Approximate values from a learned model for materials that may not exist (not calculations):

Formula; Space group; Method; Bulk elastic modulus [GPa]
PH4MnF3; Pnma, no. 62; ML-r2SCAN+U; 35